To the reader: each result here is what a machine-learned model estimates the named functional would give, not a calculation or measurement. Some random noise has been added.

In this work, the interfacial work of separation for an interface holding N at 6.8 atoms per nm² between Au (001) and MnP-structured IrSi (011) (remark: this method has passed no lab check, and failed one on pairs that react) at the surrogate r²SCAN+rVV10 level is 1.5 J/m².
The surrogate DFT (r2SCAN) dopant segregation energy for an interface between LaGe (relaxed from COD 7222537) and Si (001) containing the Ti interstitial (remark: an idealized interface) is -1.3 eV.
Turning to the S interstitial bound to a vacancy decorated with one Zn on adjacent substitutional sites in diamond cubic Si (remark: all defects neutral), the surrogate hybrid DFT (HSE06) binding energy of the added interstitial amounts to about 5.6 eV.
Result for a defect pair of a Cu substitutional and a Sc substitutional in Si, surrogate hybrid DFT (HSE06) level, E_b (neutral defects, isolated defects minus complex): about 1.69 eV.
For the interface between In (101) and fluorite-structured CeO2 (111) containing 4.5 atoms of B per square nanometre (remark: this method failed a lab check: a work of adhesion's change between two substrates), the interfacial work of separation expected from surrogate r²SCAN+rVV10 is 1.1 J/m².
Our surrogate hybrid DFT (HSE06) estimate of the vacancy-dopant cluster binding energy (amount by which the neutral cluster lies below all its isolated neutral parts) for the vacancy-centred BiIn2V cluster in Ge is about 3.43 eV.
For a system consisting of a fluorine interstitial next to a gold interstitial in Mg1 O1, the surrogate hybrid DFT (HSE06) pairing energy (neutral defects, isolated defects minus complex) is 3.1 eV.
Note on tugarinovite-structured MoO2 (100) covered first with an amount of S equivalent to 2/3 ML and then with Sn (100) (remark: this method has passed no lab check, and failed one on pairs that react): relaxed work of separation (impurity left on the energetically preferred surface) with surrogate r²SCAN+rVV10 is 1.21 J/m².
